Estimated by a model fitted to DFT

ML-HSE06 gives Ag on Si's site next to interstitial H in Si2N2O (space group Cmc21) (remark: shallow levels aren't counted) a trap level Et − Ev (1-/2-) of 2.63 eV.

ML-predicted HSE06 gives the Ti–S complex (TiSn–SO) in rutile SnO2 (remark: shallow levels aren't counted) a trap level Et − Ev (4+/2+) of 1.03 eV.

estimated HSE06 predicts that Ag on Hf's site next to Ba on Hf's site in monoclinic HfO2 (space group P21/c) (remark: shallow levels aren't counted) has a trap level Et − Ev (4-/5-) of 2.81 eV.

estimated HSE06 predicts that the Fe–vacancy complex (Fe_i–v_In) in bixbyite In2O3 (space group Ia-3, cubic) (remark: shallow levels aren't counted) has a trap level Et − Ev (2+/1+) of 0.72 eV.

ML-estimated HSE06 predicts that the Re–Al complex (ReMo–AlMo) in 2H-MoS2 (space group P63/mmc, hexagonal) (remark: shallow levels aren't counted) has a trap level Et − Ev (1-/2-) of 0.67 eV.

estimated HSE06 predicts that a pair made of vanadium at an interstitial site and a Li atom occupying a Ti lattice site in rutile (TiO2) (remark: shallow levels aren't counted) has a trap level Et − Ev (1-/2-) of 2.96 eV.

ML-estimated HSE06 gives the Sn–Ga complex (SnZn–GaZn) in ZnO (remark: shallow levels aren't counted) a trap level Et − Ev (2+/1+) of 2.09 eV.

ML-predicted HSE06 gives the C–Zr complex (C_i–Zr_Si) in beta-Si3N4 (remark: shallow levels aren't counted) a trap level Et − Ev (1+/0) of 2.04 eV.

ML-predicted HSE06 predicts that the Sc–S complex (ScSi–SSi) in 4H-SiC (remark: shallow levels aren't counted) has a trap level Et − Ev (1+/0) of 2.31 eV.

ML-estimated HSE06 predicts that the Mg–C complex (MgB–CN) in c-BN (remark: shallow levels aren't counted) has a trap level Et − Ev (1+/0) of 0.43 eV.

ML-estimated HSE06 predicts that Nb on Ca's site next to Sc on Ca's site in CaF2 (space group Fm-3m) (remark: shallow levels aren't counted) has a trap level Et − Ev (3+/2+) of 3.93 eV.

ML-estimated HSE06 gives the K–vacancy complex (K_i–v_N) in AlN (remark: shallow levels aren't counted) a trap level Et − Ev (4+/2+) of 0.36 eV.

estimated HSE06 predicts that the C–Ba complex (CHf–BaZr) in HfZrO4 (space group Pc, monoclinic) (alloy in an ordered configuration) (remark: shallow levels aren't counted) has a trap level Et − Ev (0/2-) of 1.9 eV.

estimated HSE06 gives the O–Hf complex (OSe–HfW) in 2H-WSe2 (remark: shallow levels aren't counted) a trap level Et − Ev (0/1-) of 0.21 eV.

ML-estimated HSE06 predicts that N on Se's site next to Ni on Zn's site in zinc-blende ZnSe (space group F-43m) (remark: shallow levels aren't counted) has a trap level Et − Ev (0/1-) of 0.52 eV.

surrogate HSE06 gives Mn on Zr's site next to Ta on Zr's site in monoclinic ZrO2 (space group P21/c) (remark: shallow levels aren't counted) a trap level Et − Ev (1-/2-) of 4.88 eV.

ML-HSE06 predicts that F on O's site next to interstitial Cu in α-quartz GeO2 (space group P3121) (remark: shallow levels aren't counted) has a trap level Et − Ev (2+/0) of 3 eV.

surrogate HSE06 predicts that the Ti–Al complex (TiGa–AlGa) in GaN (remark: shallow levels aren't counted) has a trap level Et − Ev (1+/0) of 2.85 eV.

ML-HSE06 predicts that the P–As complex (PAl–AsAl) in α-Al2O3 (remark: shallow levels aren't counted) has a trap level Et − Ev (2-/4-) of 6.59 eV.

surrogate HSE06 gives the Mn–Ga complex (Mn_i–Ga_i) in β-Ga2O3 (remark: shallow levels aren't counted) a trap level Et − Ev (5+/4+) of 1.9 eV.

ML-estimated HSE06 gives the Ni–Cr complex (Ni_i–Cr_i) in Ge (remark: shallow levels aren't counted) a trap level Et − Ev (1+/0) of 0.63 eV.

surrogate HSE06 gives Nb on Al's site next to a vacancy of As in zinc-blende AlAs (space group F-43m) (remark: shallow levels aren't counted) a trap level Et − Ev (1-/2-) of 2.01 eV.

surrogate HSE06 predicts that the Cu–vacancy complex (Cu_i–v_Be) in wurtzite BeO (space group P63mc, hexagonal) (remark: shallow levels aren't counted) has a trap level Et − Ev (1-/3-) of 9.15 eV.

ML-estimated HSE06 gives Si on O's site next to W on Hf's site in HfSiO4 (space group I41/amd) (remark: shallow levels aren't counted) a trap level Et − Ev (0/1-) of 4.26 eV.

ML-estimated HSE06 predicts that the O–Al complex (OSi–AlSi) in Si (remark: shallow levels aren't counted) has a trap level Et − Ev (1+/0) of 0.61 eV.

estimated HSE06 gives F on O's site next to interstitial Na in α-quartz SiO2 (space group P3221) (remark: shallow levels aren't counted) a trap level Et − Ev (2+/0) of 3.79 eV.

ML-predicted HSE06 predicts that the Cr–Te complex (Cr_i–Te_As) in GaAs (remark: shallow levels aren't counted) has a trap level Et − Ev (2+/1+) of 0.57 eV.

ML-estimated HSE06 gives Ca on La's site next to Y on La's site in hexagonal La2O3 (space group P-3m1) (remark: shallow levels aren't counted) a trap level Et − Ev (1+/0) of 0.63 eV.

ML-predicted HSE06 predicts that the O–C complex (OAl–CLa) in rhombohedral LaAlO3 (remark: shallow levels aren't counted) has a trap level Et − Ev (1+/0) of 2.95 eV.

ML-estimated HSE06 predicts that the Ta–Ba complex (TaW–BaW) in tungstenite (WS2) (space group P63/mmc, hexagonal) (remark: shallow levels aren't counted) has a trap level Et − Ev (0/1-) of 0.29 eV.

estimated HSE06 predicts that interstitial Cu next to interstitial H in C (space group Fd-3m) (remark: shallow levels aren't counted) has a trap level Et − Ev (1+/0) of 1.55 eV.